# Predictions of a model fitted to DFT for materials that may not exist (not calculations)

Formula	Theory	Remark	Result
In₀.₆₈₇₅Ga₀.₃₁₂₅As₀.₅P₀.₅/In₀.₃₇₅Ga₀.₆₂₅As₀.₉₃₇₅P₀.₀₆₂₅ on a (001) GaSb substrate	ML-HSE06 with spin–orbit coupling	this method failed a lab check	CBO (In₀.₃₇₅Ga₀.₆₂₅As₀.₉₃₇₅P₀.₀₆₂₅ relative to In₀.₆₈₇₅Ga₀.₃₁₂₅As₀.₅P₀.₅) -0.14 eV
Al₀.₁₈₇₅Ga₀.₈₁₂₅As₀.₆₈₇₅Sb₀.₃₁₂₅/InₓAl₁₋ₓP (x = 0.875) on a (001) GaSb substrate	ML-HSE06 with spin–orbit coupling	this method failed a lab check	CBO (In₀.₈₇₅Al₀.₁₂₅P relative to Al₀.₁₈₇₅Ga₀.₈₁₂₅As₀.₆₈₇₅Sb₀.₃₁₂₅) 0.12 eV
In₀.₅₆₂₅Ga₀.₄₃₇₅As₀.₂₅P₀.₇₅/AlₓGa₁₋ₓAs (x = 0.5625) on a (001) AlAs₀.₂₅Sb₀.₇₅ substrate	ML-HSE06 with spin–orbit coupling	this method failed a lab check	CBO (Al₀.₅₆₂₅Ga₀.₄₃₇₅As relative to In₀.₅₆₂₅Ga₀.₄₃₇₅As₀.₂₅P₀.₇₅) 0.37 eV
Al0.0625Ga0.9375As/In0.125Al0.125Ga0.75As0.8125Sb0.1875 on GaAs0.1875Sb0.8125(110)	ML-HSE06 with spin–orbit coupling	this method failed a lab check	CBO (In₀.₁₂₅Al₀.₁₂₅Ga₀.₇₅As₀.₈₁₂₅Sb₀.₁₈₇₅ relative to Al₀.₀₆₂₅Ga₀.₉₃₇₅As) 0.15 eV
In₀.₈₁₂₅Ga₀.₁₈₇₅As₀.₆₂₅Sb₀.₃₇₅/GaAs₁₋ₓSbₓ (x = 0.875) on a (001) In₀.₆₈₇₅Ga₀.₃₁₂₅As substrate	ML-HSE06 with spin–orbit coupling	this method failed a lab check	CBO (GaAs₀.₁₂₅Sb₀.₈₇₅ relative to In₀.₈₁₂₅Ga₀.₁₈₇₅As₀.₆₂₅Sb₀.₃₇₅) 0.65 eV
In₀.₉₃₇₅Ga₀.₀₆₂₅As₀.₃₇₅P₀.₆₂₅/Al₀.₆₂₅Ga₀.₃₇₅As₀.₀₆₂₅Sb₀.₉₃₇₅ on a (001) InP substrate	ML-HSE06 with spin–orbit coupling	this method failed a lab check	CBO (Al₀.₆₂₅Ga₀.₃₇₅As₀.₀₆₂₅Sb₀.₉₃₇₅ relative to In₀.₉₃₇₅Ga₀.₀₆₂₅As₀.₃₇₅P₀.₆₂₅) 0.79 eV
GaAs₁₋ₓPₓ (x = 0.1875)/AlₓGa₁₋ₓAs (x = 0.4375) on a (001) Cd₀.₃₁₂₅Mg₀.₆₈₇₅S substrate	ML-HSE06 with spin–orbit coupling	this method failed a lab check	CBO (Al₀.₄₃₇₅Ga₀.₅₆₂₅As relative to GaAs₀.₈₁₂₅P₀.₁₈₇₅) 0.29 eV
InₓGa₁₋ₓAs (x = 0.5)/InₓAl₁₋ₓAs (x = 0.125) on a (001) GaAs substrate	ML-HSE06 with spin–orbit coupling	this method failed a lab check	CBO (In₀.₁₂₅Al₀.₈₇₅As relative to In₀.₅Ga₀.₅As) 0.52 eV
Al₀.₃₁₂₅Ga₀.₆₈₇₅As₀.₈₇₅P₀.₁₂₅/InₓAl₁₋ₓP (x = 0.125) on a (001) GaAs substrate	ML-HSE06 with spin–orbit coupling	this method failed a lab check	CBO (In₀.₁₂₅Al₀.₈₇₅P relative to Al₀.₃₁₂₅Ga₀.₆₈₇₅As₀.₈₇₅P₀.₁₂₅) -0.49 eV
GaAs₁₋ₓSbₓ (x = 0.25)/In₀.₅Ga₀.₅As₀.₈₁₂₅P₀.₁₈₇₅ on a (001) InP substrate	ML-HSE06 with spin–orbit coupling	this method failed a lab check	CBO (In₀.₅Ga₀.₅As₀.₈₁₂₅P₀.₁₈₇₅ relative to GaAs₀.₇₅Sb₀.₂₅) -0.16 eV
InₓGa₁₋ₓP (x = 0.5)/Hg₀.₀₆₂₅Zn₀.₉₃₇₅S₀.₈₁₂₅Te₀.₁₈₇₅ on a (001) GaAs substrate	ML-HSE06 with spin–orbit coupling	this method failed a lab check	CBO (Hg₀.₀₆₂₅Zn₀.₉₃₇₅S₀.₈₁₂₅Te₀.₁₈₇₅ relative to In₀.₅Ga₀.₅P) -0.06 eV
In₀.₅Ga₀.₅As₀.₅₆₂₅P₀.₄₃₇₅/Al₀.₁₂₅In₀.₈₇₅As₀.₁₈₇₅P₀.₈₁₂₅ on a (001) InP substrate	ML-HSE06 with spin–orbit coupling	this method failed a lab check	CBO (Al₀.₁₂₅In₀.₈₇₅As₀.₁₈₇₅P₀.₈₁₂₅ relative to In₀.₅Ga₀.₅As₀.₅₆₂₅P₀.₄₃₇₅) 0.16 eV
In0.75Ga0.25As0.5P0.5/Al0.3125Ga0.6875As0.8125Sb0.1875 on GaAs(001)	ML-HSE06 with spin–orbit coupling	this method failed a lab check	CBO (Al₀.₃₁₂₅Ga₀.₆₈₇₅As₀.₈₁₂₅Sb₀.₁₈₇₅ relative to In₀.₇₅Ga₀.₂₅As₀.₅P₀.₅) 0.58 eV
GaAs₁₋ₓSbₓ (x = 0.5)/GaP₁₋ₓSbₓ (x = 0.4375) on a (001) In₀.₀₆₂₅Ga₀.₉₃₇₅As substrate	ML-HSE06 with spin–orbit coupling	this method failed a lab check	CBO (GaP₀.₅₆₂₅Sb₀.₄₃₇₅ relative to GaAs₀.₅Sb₀.₅) 0.18 eV
AlₓGa₁₋ₓAs (x = 0.125)/AlAs₁₋ₓPₓ (x = 0.25) on a (001) GaAs substrate	ML-HSE06 with spin–orbit coupling	this method failed a lab check	CBO (AlAs₀.₇₅P₀.₂₅ relative to Al₀.₁₂₅Ga₀.₈₇₅As) -0.11 eV
GaAs/GaAs₁₋ₓPₓ (x = 0.125) on a (001) GaP substrate	ML-HSE06 with spin–orbit coupling	this method failed a lab check	CBO (GaAs₀.₈₇₅P₀.₁₂₅ relative to GaAs) 0.04 eV
GaAs₀.₀₆₂₅P₀.₇₅Sb₀.₁₈₇₅/Si on a (110) Ge substrate	ML-HSE06 with spin–orbit coupling	this method failed a lab check	CBO (Si relative to GaAs₀.₀₆₂₅P₀.₇₅Sb₀.₁₈₇₅) -0.65 eV
In₀.₈₁₂₅Al₀.₀₆₂₅Ga₀.₁₂₅Sb/InₓAl₁₋ₓSb (x = 0.75) on a (001) In₀.₅₆₂₅Al₀.₄₃₇₅As₀.₃₁₂₅Sb₀.₆₈₇₅ substrate	ML-HSE06 with spin–orbit coupling	this method failed a lab check	CBO (In₀.₇₅Al₀.₂₅Sb relative to In₀.₈₁₂₅Al₀.₀₆₂₅Ga₀.₁₂₅Sb) 0.26 eV
InₓGa₁₋ₓAs (x = 0.3125)/Si₁₋ₓGeₓ (x = 0.59375) on a (110) Ge substrate	ML-HSE06 with spin–orbit coupling	this method failed a lab check	CBO (Si₀.₄₀₆₂₅Ge₀.₅₉₃₇₅ relative to In₀.₃₁₂₅Ga₀.₆₈₇₅As) 0.14 eV
Al0.4375Ga0.5625As0.6875P0.3125/GaAs on GaAs(110)	ML-HSE06 with spin–orbit coupling	this method failed a lab check	CBO (GaAs relative to Al₀.₄₃₇₅Ga₀.₅₆₂₅As₀.₆₈₇₅P₀.₃₁₂₅) -0.29 eV
GaAs₁₋ₓSbₓ (x = 0.625)/InₓAl₁₋ₓAs (x = 0.3125) on a (001) GaAs substrate	ML-HSE06 with spin–orbit coupling	this method failed a lab check	CBO (In₀.₃₁₂₅Al₀.₆₈₇₅As relative to GaAs₀.₃₇₅Sb₀.₆₂₅) 0.01 eV
HgₓMg₁₋ₓTe (x = 0.6875)/ZnₓCd₁₋ₓTe (x = 0.3125) on a (110) CdTe substrate	ML-HSE06 with spin–orbit coupling	this method failed a lab check	CBO (Zn₀.₃₁₂₅Cd₀.₆₈₇₅Te relative to Hg₀.₆₈₇₅Mg₀.₃₁₂₅Te) 0.57 eV
Si₁₋ₓGeₓ (x = 0.53125)/Si₁₋ₓGeₓ (x = 0.96875) on a (001) Ge substrate	ML-HSE06 with spin–orbit coupling	this method failed a lab check	CBO (Si₀.₀₃₁₂₅Ge₀.₉₆₈₇₅ relative to Si₀.₄₆₈₇₅Ge₀.₅₃₁₂₅) 0.32 eV
AlₓGa₁₋ₓAs (x = 0.9375)/In₀.₀₆₂₅Al₀.₀₆₂₅Ga₀.₈₇₅As on a (001) GaAs substrate	ML-HSE06 with spin–orbit coupling	this method failed a lab check	CBO (In₀.₀₆₂₅Al₀.₀₆₂₅Ga₀.₈₇₅As relative to Al₀.₉₃₇₅Ga₀.₀₆₂₅As) -0.16 eV